The following values are all machine-learning estimates of the named functional's results, rather than calculations or measurements. Some random noise has been added.

Surrogate r2SCAN interfacial work of separation (both surfaces relaxed, impurity retained by the one that binds it more strongly) for the AgMg(110)/fluorite-type CoSi2(111) boundary decorated with Mg at an areal density of 8.2 nm^-2 (remark: not checked against measurements): 1.4 J/m2.
Property: minimum segregation energy (interface minus semiconductor interior, at the most favourable site); system: the F interstitial at the SiGe(001) face beneath a layer of HfGe (FeB type) (remark: an idealized interface); surrogate r2SCAN value: -1.30 eV.
In this work, the neutral binding energy (referenced to the two isolated neutral defects, positive if pairing is favoured) for interstitial C paired with one Si atom in place of a host S atom at nearest-neighbour distance in WS2 (P63/mmc) at the surrogate HSE06 level is 1.3 eV.
For a layer of Nb(110) on a substrate of Si-ended X1 oxyorthosilicate-type La2SiO5(010) with 1.3e15 P atoms per square centimetre sandwiched between them (remark: this method failed a lab check: a work of adhesion's change between two substrates), the surrogate r2SCAN+rVV10 work of separation (relaxed, with the impurity staying on whichever surface gives the lower energy) is 0.46 J/m².
This section concerns a complex of a single S atom replacing O and an interstitial Hf atom at nearest-neighbour separation in quartz-type GeO2, whose neutral complex binding energy in surrogate HSE06 is -0.4 eV.
With surrogate r2SCAN, the impurity-modified work of separation for the interface between Bi(0001) and Mo-ended cubic perovskite-type SrMoO3(001) containing O at 1.83 monolayer coverage (remark: not checked against measurements) is about 0.6 J/m².
The surrogate HSE06 number for the neutral complex binding energy of the nearest-neighbour pair of Mn on the Cd sublattice and an extra Sc atom between lattice sites in zinc-blende CdTe is 1.5 eV.
Question: For Te substituting for Si at the interface that Si(111) forms with YPb2 (remark: an idealized interface), what is the interfacial segregation energy (energy at the preferred interface site, taking the semiconductor interior as zero) in surrogate r2SCAN? Answer: -1.6 eV.
At the surrogate HSE06 level, the pair binding energy for HfSiO4 with Mn at a site normally held by Si sitting right next to the N-on-O substitution (remark: all defects neutral) is 1.8 eV.
For B-ended TiB2(0001) (aluminium diboride structure) covered first with Mg impurities at 6.3e14 cm⁻² and then with Li(110) (remark: not checked against measurements), the work of separation (relaxed separated slabs minus the joined interface, per unit area, with the impurity on its preferred side) expected from surrogate r2SCAN is about 2.4 J/m2.
According to surrogate HSE06, the pair binding energy (neutral charge states, negative if unbound) for an extra Co atom between lattice sites adjacent to H at a site normally held by Si in SiGe, ordered as zinc blende (the real alloy is random) equals 2.3 eV.
The neutral-pair binding energy that surrogate HSE06 assigns to Sc on the Ge sublattice and Cr on the Ge sublattice in adjacent positions in the SiGe (F-43m) lattice is 0.8 eV.
System: orthorhombic Si2N2O with a single Hf interstitial sitting right next to Ca occupying one N site; functional: surrogate HSE06; binding energy (drop in energy from two distant neutral defects to one neutral pair): 3.4 eV.
For reference, the surrogate HSE06 neutral-state binding energy for a complex of substitutional As on the La site and the S_O substitutional defect at nearest-neighbour separation in rhombohedral LaAlO3 is 0.7 eV.
The best-site segregation energy for an interface between YSi and Ge(001) containing B substituting for Ge (remark: an idealized interface), according to surrogate r2SCAN, is about -0.99 eV.
Q: What is the surrogate HSE06 pair binding energy (energy of the isolated neutral defects minus that of the neutral pair) for the F_i defect adjacent to one Pd atom in an interstitial position in SiGe? A: 0.9 eV.
